Estimates, from a fitted model

For each compound: ML-estimated average volume per atom [Å^3]; ML-estimated formation enthalpy [eV atom⁻¹]
neptunium(III) fluoride (NpF₃) | 13.8 -4.07
polonium(II) iodide (PoI₂) | 41 -0.22
K₃PaAs₂O₉ | 16.1 -2.41
K₂U₂S₃O₁₆ | 14.5 -2.29
Li₂ThAs₂ (No. 147) | 21 -1.13
Pu₃O | 21 -1.49